Machine-learning estimates, not calculations

{"compound": "m-HfO2", "system": "complex formed by a K interstitial defect and B substituting for Hf", "method": "estimated DFT-HSE06", "association energy (E_F at the CBM, positive = bound) [eV]": 1.82}
{"compound": "quartz (SiO2)", "space_group": "P3_221, No. 154", "system": "complex formed by a Na interstitial defect and As substituting for Si", "method": "ML-predicted DFT-HSE06", "association energy ((As_Si-Na_i) (q = -2) formed from As_Si (q = -1) + Na_i (q = -1), positive = bound) [eV]": 0.82}
{"compound": "alpha-Al2O3", "space_group": "R-3c, No. 167", "system": "complex formed by Sc substituting for Al and Sc substituting for Al", "method": "ML-estimated DFT-HSE06", "remark": "shallow levels aren't counted", "(+1/0) thermodynamic transition level above the valence band edge [eV]": 0.39}
{"compound": "Ga2O3", "space_group": "C2/m", "system": "As migration by the vacancy mechanism, β-phase, on O's site, paired with a vacancy of O, charge -1", "method": "ML-DFT-r2SCAN", "migration barrier [eV]": 3.76}
{"compound": "hexagonal La2O3", "space_group": "P-3m1, No. 164", "system": "complex formed by P substituting for La and Mg substituting for La", "method": "ML-predicted DFT-HSE06", "association energy ((Mg_La-P_La) (q = -3) formed from Mg_La (q = -1) + P_La (q = -2), positive = bound) [eV]": 0.17}
{"compound": "rutile SnO2", "system": "complex formed by a Li interstitial defect and antisite Sn on the O sublattice", "method": "surrogate DFT-HSE06", "association energy ((Sn_O-Li_i) (q = +5) formed from Sn_O (q = +4) + Li_i (q = +1), positive = bound) [eV]": -0.98}
{"compound": "MgO", "space_group": "Fm-3m, No. 225", "system": "complex formed by the Mg vacancy and C substituting for O", "method": "ML-predicted DFT-HSE06", "association energy (E_F at midgap, positive = bound) [eV]": 1.46}
{"compound": "wurtzite BeO", "space_group": "P63mc", "system": "Re on Be's site next to interstitial F", "method": "ML-DFT-HSE06", "remark": "shallow levels aren't counted", "(−5/−6) thermodynamic transition level above the valence band edge [eV]": 9.43}
{"compound": "HfZrO4", "space_group": "Pc, No. 7", "system": "complex formed by Ta substituting for Hf and Be substituting for Zr, ordered alloy", "method": "ML-predicted DFT-HSE06", "association energy ((Be_Zr-Ta_Hf) (q = -1) formed from Be_Zr (q = -2) + Ta_Hf (q = +1), positive = bound) [eV]": 0.63}
{"compound": "bixbyite In2O3", "space_group": "Ia-3, No. 206", "system": "complex formed by an O interstitial and Nb substituting for In", "method": "estimated DFT-HSE06", "remark": "shallow levels aren't counted", "(+2/0) thermodynamic transition level above the valence band edge [eV]": 1.63}
{"compound": "InGaZnO4", "space_group": "P2/m, No. 10", "system": "complex formed by W substituting for In and Br substituting for O, ordered alloy", "method": "estimated DFT-HSE06", "remark": "shallow levels aren't counted", "(+2/+1) thermodynamic transition level above the valence band edge [eV]": 2.97}
{"compound": "Si", "space_group": "Fd-3m", "system": "Sn migration by the vacancy mechanism, diamond-cubic, on Si's site, paired with a vacancy of Si, charge -2", "method": "estimated DFT-r2SCAN", "migration barrier [eV]": 1.61}
{"compound": "monoclinic ZrO2", "space_group": "P2_1/c, No. 14", "system": "complex formed by a Li interstitial defect and B substituting for Zr", "method": "ML-predicted DFT-HSE06", "association energy ((B_Zr-Li_i) (q = 0) formed from B_Zr (q = -1) + Li_i (q = +1), positive = bound) [eV]": 1.39}
{"compound": "3C-SiC", "space_group": "F-43m, No. 216", "system": "complex formed by a Fe interstitial defect and antisite C on the Si sublattice", "method": "estimated DFT-HSE06", "remark": "shallow levels aren't counted", "(+2/+1) thermodynamic transition level above the valence band edge [eV]": 1}
{"compound": "c-BN", "system": "complex formed by Si substituting for B and Ga substituting for B", "method": "ML-estimated DFT-HSE06", "association energy (E_F at the CBM, positive = bound) [eV]": 1.04}
{"compound": "wurtzite AlN", "system": "Se–vacancy pair moving on the N sublattice, charge state +2", "method": "ML-estimated DFT-r2SCAN", "migration barrier [eV]": 4.89}
{"compound": "AlAs", "space_group": "F-43m", "system": "P migration by the vacancy mechanism, zinc-blende, on As's site, paired with a vacancy of As, charge +1", "method": "ML-estimated DFT-r2SCAN", "migration barrier [eV]": 2.53}
{"compound": "β-Si3N4", "system": "B_i diffusion, charge state +3", "method": "surrogate DFT-r2SCAN", "migration barrier [eV]": 0.64}
{"compound": "zircon-type HfSiO4", "system": "complex formed by W substituting for Si and Al substituting for Si", "method": "estimated DFT-HSE06", "remark": "shallow levels aren't counted", "(−2/−3) thermodynamic transition level above the valence band edge [eV]": 6.7}
{"compound": "Si2N2O", "space_group": "Cmc21", "system": "Ga on Si's site next to Sc on Si's site", "method": "surrogate DFT-HSE06", "association energy ((Ga_Si-Sc_Si) (q = 0) formed from Ga_Si (q = 0) + Sc_Si (q = 0), positive = bound) [eV]": 0.45}
{"compound": "ceria (CeO2)", "system": "complex formed by Li substituting for Ce and Hf substituting for Ce", "method": "ML-predicted DFT-HSE06", "association energy (neutral defects, positive = bound) [eV]": 0.53}
{"compound": "wurtzite GaN", "system": "complex formed by a Ga interstitial and Hf substituting for Ga", "method": "ML-predicted DFT-HSE06", "remark": "shallow levels aren't counted", "(+2/0) thermodynamic transition level above the valence band edge [eV]": 2.83}
{"compound": "zinc-blende SiGe", "space_group": "F-43m", "system": "Y on Si's site next to interstitial Na, an ordered alloy", "method": "surrogate DFT-HSE06", "association energy (neutral defects, positive = bound) [eV]": 1.47}
{"compound": "zinc-blende GaSb", "space_group": "F-43m, No. 216", "system": "complex formed by a F interstitial defect and the Ga vacancy", "method": "surrogate DFT-HSE06", "association energy ((V_Ga-F_i) (q = -2) formed from V_Ga (q = -1) + F_i (q = -1), positive = bound) [eV]": 0.56}
{"compound": "2H-WSe2", "system": "complex formed by a F interstitial defect and a F interstitial defect", "method": "surrogate DFT-HSE06", "association energy ((F_i-F_i) (q = -2) formed from F_i (q = -1) + F_i (q = -1), positive = bound) [eV]": -0.2}
{"compound": "2H-WS2", "space_group": "P6_3/mmc, No. 194", "system": "complex formed by a K interstitial defect and the S vacancy", "method": "estimated DFT-HSE06", "association energy (E_F at midgap, positive = bound) [eV]": 0.56}
{"compound": "rutile GeO2", "space_group": "P42/mnm", "system": "Al on Ge's site next to Si on Ge's site", "method": "estimated DFT-HSE06", "remark": "shallow levels aren't counted", "(0/−1) thermodynamic transition level above the valence band edge [eV]": 0.38}